# Estimates from a network trained on simulations for real and hypothetical materials (not calculations)

the PbSnₓTi₁₋ₓO₃ (x = 0.5)–PbSnO₃ heterointerface (substrate: Ba₀.₅Ca₀.₅Hf₀.₅Ti₀.₅O₃(001)) was studied in an ML model of a dielectric-dependent hybrid + SOC (remark: this method failed a lab check), where its conduction-band edge of PbSnO₃ above that of PbSn₀.₅Ti₀.₅O₃ equals -0.2 eV.

the PbSnO₃–BaₓPb₁₋ₓZrO₃ (x = 0.5) heterointerface (substrate: BiAlO₃(001)) was studied in an ML model of a dielectric-dependent hybrid + SOC (remark: this method failed a lab check), where its conduction-band edge of Ba₀.₅Pb₀.₅ZrO₃ above that of PbSnO₃ equals 0.8 eV.

the β-Ga₂O₃–β-Al₁.₂₅In₀.₅Ga₀.₂₅O₃ heterointerface (substrate: β-Al₀.₇₅In₀.₅Ga₀.₇₅O₃(010)) was studied in an ML model of a dielectric-dependent hybrid + SOC (remark: this method failed a lab check), where its conduction-band edge of β-Al₁.₂₅In₀.₅Ga₀.₂₅O₃ above that of β-Ga₂O₃ equals 0.5 eV.

Within an ML model of a dielectric-dependent hybrid + SOC, SrSn0.25Ti0.75O3/La0.5Bi0.5AlO3 on SrTiO3(001) (remark: this method failed a lab check) is found to have a conduction-band edge of La₀.₅Bi₀.₅AlO₃ above that of SrSn₀.₂₅Ti₀.₇₅O₃ of 0.7 eV.

Within an ML model of a dielectric-dependent hybrid + SOC, the LaAlₓY₁₋ₓO₃ (x = 0.25)–LaLuₓY₁₋ₓO₃ (x = 0.75) heterointerface (substrate: SrTiO₃(001)) (remark: this method failed a lab check) is found to have a conduction-band edge of LaLu₀.₇₅Y₀.₂₅O₃ above that of LaAl₀.₂₅Y₀.₇₅O₃ of 0.1 eV.

the Sr₀.₅Pb₀.₅Zr₀.₇₅Hf₀.₂₅O₃–KNbO₃ heterointerface (substrate: AgNbO₃(001)) was studied in an ML model of a dielectric-dependent hybrid + SOC (remark: this method failed a lab check), where its conduction-band edge of KNbO₃ above that of Sr₀.₅Pb₀.₅Zr₀.₇₅Hf₀.₂₅O₃ equals -2.1 eV.

the β-(InₓGa₁₋ₓ)₂O₃ (x = 0.25)–β-(AlₓGa₁₋ₓ)₂O₃ (x = 0.375) heterointerface (substrate: β-Ga₂O₃(001)) was studied in an ML model of a dielectric-dependent hybrid + SOC (remark: this method failed a lab check), where its conduction-band edge of β-Al₀.₇₅Ga₁.₂₅O₃ above that of β-In₀.₅Ga₁.₅O₃ equals 1.0 eV.

the CaₓPb₁₋ₓHfO₃ (x = 0.5)–KNbO₃ heterointerface (substrate: SrTiO₃(001)) was studied in an ML model of a dielectric-dependent hybrid + SOC (remark: this method failed a lab check), where its conduction-band edge of KNbO₃ above that of Ca₀.₅Pb₀.₅HfO₃ equals -2.5 eV.

Ba0.5Pb0.5Hf0.25Ti0.75O3/YInO3 on SrTiO3(001) was studied in an ML model of a dielectric-dependent hybrid + SOC (remark: this method failed a lab check), where its conduction-band edge of YInO₃ above that of Ba₀.₅Pb₀.₅Hf₀.₂₅Ti₀.₇₅O₃ equals 1.7 eV.

Within an ML model of a dielectric-dependent hybrid + SOC, the KₓNa₁₋ₓNbO₃ (x = 0.5)–YAlO₃ heterointerface (substrate: SrTi₀.₅Ge₀.₅O₃(001)) (remark: this method failed a lab check) is found to have a conduction-band edge of YAlO₃ above that of K₀.₅Na₀.₅NbO₃ of 3.7 eV.

BaSnO3/Ba0.5Pb0.5TiO3 on BaZr0.75Sn0.25O3(001) was studied in an ML model of a dielectric-dependent hybrid + SOC (remark: this method failed a lab check), where its conduction-band edge of Ba₀.₅Pb₀.₅TiO₃ above that of BaSnO₃ equals 0.7 eV.

the SrSnO₃–Ba₀.₅Ca₀.₅Sn₀.₇₅Ti₀.₂₅O₃ heterointerface (substrate: Ba₀.₅Pb₀.₅Zr₀.₅Ge₀.₅O₃(001)) was studied in an ML model of a dielectric-dependent hybrid + SOC (remark: this method failed a lab check), where its conduction-band edge of Ba₀.₅Ca₀.₅Sn₀.₇₅Ti₀.₂₅O₃ above that of SrSnO₃ equals 0.7 eV.